Estimates for ideal, clean interfaces

Fd-3m PrMg2(110) on Fm-3m CoO(100) by ML-predicted r²SCAN+rVV10 (remark: this method failed a lab check: work of separation) => separation work 1.68 J/m2
AuSn(10-10) [P6_3/mmc] on top of Nb3Si2(100) [P4/mbm] by ML-predicted r²SCAN+rVV10 => separation work 2.55 J/m2
NbSi2(10-10) [P6_222] on top of Ag2MoO4(110) [Fd-3m] by ML-predicted r²SCAN+rVV10 (remark: this method failed a lab check: work of separation) => separation work 2.74 J/m2
ZrB2(0001) [P6/mmm] on top of Al(110) [Fm-3m] by ML-predicted r²SCAN+rVV10 => separation work 3.65 J/m2
CoSi2(110) [Fm-3m] on top of GaSb(110) [F-43m] by ML-predicted r²SCAN+rVV10 (remark: this method failed a lab check: work of separation) => separation work 1.49 J/m2
MgAg(100) [Pm-3m] on top of SrZnF4(001) [I4_1/a] by ML-predicted r²SCAN+rVV10 (remark: this method failed a lab check: work of separation) => separation work 1.2 J/m2
V(111) [Im-3m] on top of Ni3P(110) [I-4] by ML-predicted r²SCAN+rVV10 => separation work 4.28 J/m2
ZnAl2Te4(100) [I-4] on top of BaZrN2(001) [P4/nmm] by ML-predicted r²SCAN+rVV10 => separation work 0.46 J/m2
Cu3Au(111) on Mo2C(110) by ML-predicted r²SCAN+rVV10 (remark: this method has passed no lab check, and failed one on pairs that react) => ideal work of separation (W_sep) 3.27 J/m2
WSi2(001) [I4/mmm] on top of ZnO(10-10) [P6_3mc] by ML-predicted r²SCAN+rVV10 (remark: this method failed a lab check: work of separation) => separation work 2.41 J/m2
Pd(110) [Fm-3m] on top of Ta2C(0001) [P-3m1] by ML-predicted r²SCAN+rVV10 => separation work 5.35 J/m2
ScAs(100) [Fm-3m] on top of ZnAl2Se4(001) [I-4] by ML-predicted r²SCAN+rVV10 (remark: this method failed a lab check: work of separation) => separation work 1.17 J/m2